Surrogate-model predictions

ML-predicted HSE06 hybrid DFT gives K_Zr-Sr_Hf in HfZrO₄ in No. 7 (an ordered alloy) a binding energy Eb (positive if bound) for K_Zr[1-] + Sr_Hf[0] → (K_Zr-Sr_Hf)[1-] of 1.13 eV.
ML-predicted HSE06 hybrid DFT predicts that Sb_In-Sc_Ga in CuAu-I ordered InGaAs₂ in No. 115 (an ordered alloy) has a binding energy Eb (positive if bound) for Sb_In[2+] + Sc_Ga[0] → (Sb_In-Sc_Ga)[2+] of 0.01 eV.
ML-HSE06 hybrid DFT predicts that Na_Ga-W_Ga in zinc-blende GaAs in No. 216 has a binding energy Eb (positive if bound) for Na_Ga[1-] + W_Ga[2+] → (Na_Ga-W_Ga)[1+] of 1.42 eV.
surrogate r2SCAN meta-GGA predicts that vacancy-assisted diffusion of substitutional Nb on Si sites in diamond-cubic Si in No. 227 (singly positive) has a migration barrier of 1.88 eV.
estimated HSE06 hybrid DFT predicts that Mo_Ga-V_O in beta-Ga₂O₃ in No. 12 has a binding energy Eb (positive if bound) for Mo_Ga[1+] + V_O[0] → (Mo_Ga-V_O)[1+] of 0.3 eV.
surrogate HSE06 hybrid DFT predicts that Ag on Si's site next to Te on O's site in α-quartz SiO2 in P3221 has a binding energy Eb (positive if bound) for Ag_Si[0] + Te_O[2+] → (Ag_Si-Te_O)[2+] of 6.92 eV.
surrogate HSE06 hybrid DFT predicts that Lu on W's site next to interstitial N in 2H-WSe2 in P63/mmc has a binding energy Eb (positive if bound) for Lu_W[1-] + Nᵢ[2+] → (Lu_W-Nᵢ)[1+] of 1.5 eV.
ML-predicted HSE06 hybrid DFT gives As_O-Liᵢ in zincite (ZnO) a binding energy Eb (positive if bound) for neutral pair from neutral constituents of 1.79 eV.
ML-estimated HSE06 hybrid DFT gives N on O's site next to interstitial F in theta-Al2O3 in C2/m (remark: shallow levels aren't counted) a (1-/2-) double acceptor level above the valence band of 3.43 eV.
ML-predicted HSE06 hybrid DFT gives vacancy-assisted diffusion of substitutional In on Si sites in 3C-SiC in No. 216 (doubly negative) a migration barrier of 4.22 eV.
surrogate HSE06 hybrid DFT predicts that Co migration by the interstitial mechanism in ZrO2 in P42/nmc (tetragonal, charge +3) has a migration barrier of 2.64 eV.
ML-HSE06 hybrid DFT predicts that a Si monovacancy adjacent to a vanadium interstitial in zinc-blende SiGe (an ordered alloy) has a binding energy Eb (positive if bound) for EF at the CBM of 2.43 eV.
surrogate HSE06 hybrid DFT predicts that Ba_Hf-W_Hf in o-HfO₂ in No. 29 has a binding energy Eb (positive if bound) for Ba_Hf[0] + W_Hf[2+] → (Ba_Hf-W_Hf)[2+] of 0.34 eV.
estimated HSE06 hybrid DFT gives Sn_Ga-Mnᵢ in hexagonal GaN a binding energy Eb (positive if bound) for EF at midgap of -0.56 eV.
ML-predicted HSE06 hybrid DFT predicts that Sn at a substitutional site adjacent to a vanadium interstitial in diamond (C) has a binding energy Eb (positive if bound) for Sn_C[0] + vanadiumᵢ[2+] → (Sn_C-vanadiumᵢ)[2+] of 0.66 eV.
surrogate HSE06 hybrid DFT gives Ti_La-Feᵢ in A-type La₂O₃ a binding energy Eb (positive if bound) for EF at midgap of 0.45 eV.
estimated r2SCAN meta-GGA gives C diffusing interstitially in wurtzite AlN in No. 186 (net charge +4) a migration barrier of 2.06 eV.
ML-estimated HSE06 hybrid DFT predicts that K diffusing interstitially in cuprite Cu₂O in No. 224 (singly positive) has a migration barrier of 0.27 eV.
ML-estimated HSE06 hybrid DFT gives As_Be-B_Be in alpha-BeO a binding energy Eb (positive if bound) for neutral pair from neutral constituents of 3.72 eV.
estimated HSE06 hybrid DFT predicts that Nb on Si's site next to interstitial O in β-Si3N4 in P63/m has a binding energy Eb (positive if bound) for EF at midgap of 2.51 eV.
ML-predicted HSE06 hybrid DFT gives Fe on In's site next to interstitial Fe in InGaZnO4 in P2/m (an ordered alloy) (remark: shallow levels aren't counted) a (3+/2+) triple donor level above the valence band of 0.77 eV.
ML-predicted HSE06 hybrid DFT gives N on O's site next to Ti on Hf's site in HfSiO4 in I41/amd (remark: shallow levels aren't counted) a (1+/0) donor level above the valence band of 1.6 eV.
ML-HSE06 hybrid DFT predicts that V_B-Cuᵢ in hexagonal BN has a binding energy Eb (positive if bound) for EF at the VBM of 2.96 eV.
estimated HSE06 hybrid DFT gives Ca_W-Ti_W in tungstenite (WS₂) in No. 194 (remark: shallow levels aren't counted) a (0/1-) acceptor level above the valence band of 0.2 eV.